Machine-learning estimates, not calculations

4H-SiC, +4 state of interstitially diffusing W | ML-estimated HSE06 | migration barrier 2.47 eV